chalcopyrite CuBS2(101)/cubic GaSb(110); ML-r2SCAN+rVV10 (remark: this method failed a lab check); work of separation 0.74 J/m²
hexagonal close-packed Os(0001)/tetragonal Ga2Te5(101); ML-r2SCAN+rVV10 (remark: this method failed a lab check); work of separation 2.43 J/m²
orthorhombic Cr3C2(001)/monoclinic Ga4GeO8(20-1); ML-r2SCAN+rVV10 (remark: this method failed a lab check); work of separation 1.79 J/m²
hexagonal InGaO3(0001)/hexagonal Cd(0001), lattice match 2; ML-r2SCAN+rVV10 (remark: this method failed a lab check); work of separation 0.78 J/m²
antifluorite K2S(110)/bixbyite Gd2O3(110); ML-r2SCAN+rVV10 (remark: this method failed a lab check); work of separation 0.80 J/m²
hexagonal close-packed Os(10-10)/anti-ThCr2Si2-type Gd2BiO2(001), lattice match 3; ML-r2SCAN+rVV10 (remark: this method failed a lab check); work of separation 3.76 J/m²
cubic AlAs(110)/monoclinic MnPS3(001); ML-r2SCAN+rVV10 (remark: this method failed a lab check); work of separation 0.22 J/m²
B3 AlSb(110)/cubic GaAs(100), lattice match 2; ML-r2SCAN+rVV10 (remark: this method failed a lab check); work of separation 1.12 J/m²
cubic CoAl2O4(100)/tetragonal MgF2(110); ML-r2SCAN+rVV10 (remark: this method failed a lab check); work of separation 1.78 J/m²
cubic LaSe(100)/tetragonal TiAlN2(110) [rock salt (100)]; ML-r2SCAN+rVV10 (remark: this method failed a lab check); work of separation 1.01 J/m²
cubic LaMg(100)/hexagonal Ho(10-10); ML-r2SCAN+rVV10 (remark: this method failed a lab check); work of separation 1.80 J/m²
Im-3m V(110) on P6/mmm LaZn5(11-21); ML-r2SCAN+rVV10 (remark: this method failed a lab check); work of separation 3.51 J/m²
tetragonal CuAl2(211)/tetragonal V3B2(100); ML-r2SCAN+rVV10 (remark: this method failed a lab check); work of separation 4.28 J/m²
tetragonal Sn(100)/cubic CsBr(110); ML-r2SCAN+rVV10 (remark: this method failed a lab check); work of separation 0.30 J/m²
tetragonal Cs2HgO2(101)/cubic GaN(110); ML-r2SCAN+rVV10 (remark: this method failed a lab check); work of separation 0.61 J/m²
orthorhombic Cu3Ge(001)/cubic GaAs(110); ML-r2SCAN+rVV10 (remark: this method failed a lab check); work of separation 1.10 J/m²
P63/mmc Sm(0001) on Fm-3m SrO(100); ML-r2SCAN+rVV10 (remark: this method failed a lab check); work of separation 0.96 J/m²
Fm-3m Fe3Si(110) on P-3m1 ZrSe2(0001); ML-r2SCAN+rVV10 (remark: this method failed a lab check); work of separation 1.13 J/m²
Pm-3m VTc(110) on P-3m1 MgBr2(0001), fit 2; ML-r2SCAN+rVV10 (remark: this method failed a lab check); work of separation 0.35 J/m²
bct In(101)/hexagonal Zn(0001); ML-r2SCAN+rVV10 (remark: this method failed a lab check); work of separation 1.00 J/m²
rhombohedral SrCN2(01-12)/cubic PbSe(111); ML-r2SCAN+rVV10 (remark: this method failed a lab check); work of separation 0.43 J/m²
R-3m RbSmSe2(10-14) on I4/mmm TaNi2(112); ML-r2SCAN+rVV10 (remark: this method failed a lab check); work of separation 1.84 J/m²
P-6m2 TaN(11-20) on R3m MoS2(0001); ML-r2SCAN+rVV10 (remark: this method failed a lab check); work of separation 1.39 J/m²
Pm-3m SmRh(110) on I41/amd HfSiO4(110); ML-r2SCAN+rVV10 (remark: this method failed a lab check); work of separation 1.56 J/m²